Estimates, from a fitted model

ML-estimated unit-cell parameter a [angstroms]
FeCu₃OsO₆F (space group P6₃/mmc): 5.446
Li₈PSn₂ (space group R3̄m): 5.168
Mo2Al6B4Pt (space group R-3m): 4.761
niobium titanium iron antimonide Nb₀.₇₃Ti₀.₂₇FeSb (space group F4̄3m): 6.034
aluminum gallium antimonide AlGa₂Sb₃ (space group I4̄m2): 4.868
Dy3Ni6Sn2 (space group Im-3m): 8.11
Rb₃LuSi₂O₇ (space group P6₃/mmc): 6.54
Zr₀.₁₂Nb₀.₈₈GaCu₂ intermetallic (space group Fm3̄m): 7.20
Sr₂MnCo₂Se₂O₂ (space group I4/mmm): 3.977
Li₂CaMnV₂O₈ (space group P3̄): 7.07
Co2ZrSi2 (space group I4/mmm): 3.734
manganese iridium cobalt silicide Mn₃Ir₀.₀₈Co₀.₉₂Si (space group P2₁3): 6.74
LiCaBAs₂O₁₁ (space group P6₁): 8.70
calcium aluminum indium oxide Ca₂AlInO₅ (space group P6₃/mmc): 4.341